These calculated values have been blurred a little, so none is exact

| compound | symmetry | system | functional | remark | result |
|---|---|---|---|---|---|
| rhombohedral LaAlO3 | R-3c | vacant La site and Si occupying one Al site side by side | approximate HSE06 | the host may rearrange around Si_Al–v_La(+2); a lower state of Si_Al–v_La(+2) may be missing; the host may rearrange around Si_Al–v_La(+1) | +2/+1 level, VBM-referenced 0.85 eV |
| theta-Al2O3 | C2/m | Ga on Al's site next to Mg on Al's site | approximate HSE06 | - | +1/0 level relative to the VBM -0.11 eV |
| hexagonal La2O3 | - | Ge on La's site next to Si on La's site | approximate HSE06 | - | thermodynamic charge transition level (+2/0) from the valence band 3.53 eV |
| 4H-SiC | - | vacancy on the Si site | approximate HSE06 | v_Si(-4) may not be converged; v_Si can rearrange into a lower defect | -3/-4 thermodynamic level (from VBM) 3.37 eV |
| diamond cubic Si | Fd-3m | Sb on Si's site next to Se on Si's site | approximate HSE06 | - | ε(+2/+1) referenced to the valence band edge 0.08 eV |
| h-BN | - | vacancy on the nitrogen site | approximate HSE06 | - | 0/-1 level relative to the VBM 4.75 eV |
| monoclinic HfO2 | P21/c | N at an O site paired with interstitial Cu | approximate HSE06 | - | transition level above valence band (+4/+2) 0.86 eV |
| Hf0.5Zr0.5O2 in hafnia's polar orthorhombic form, with Hf and Zr in alternate (001) planes | - | 1NN complex of one C atom in place of a host O atom with the Ga-on-Hf substitution | approximate HSE06 | - | +1/-3 thermodynamic level (from VBM) 3.38 eV |
| wurtzite GaN | P63mc | As_N-V_Ga complex | approximate HSE06 | As_N–v_Ga can rearrange into a lower defect | transition level for -2/-3 relative to the VBM 2.79 eV |
| diamond (C) | - | Be substituting for C directly beside N at a site normally held by C | approximate HSE06 | - | thermodynamic charge transition level (+1/0) from the valence band 0.62 eV |
| zinc-blende ZnS | - | Cl on the S site next to a H atom at an interstitial site | approximate HSE06 | Cl_S–H_i(+2) is lower with its parts further apart | position of the +2/0 level above the VBM 1.77 eV |
| α-quartz SiO2 | - | substitutional Mg on the Si sublattice next to a Cu interstitial | approximate HSE06 | Mg_Si–Cu_i(+1) can rearrange into a lower defect; Mg_Si–Cu_i can rearrange into a lower defect | transition level above valence band (+2/+1) 0.19 eV |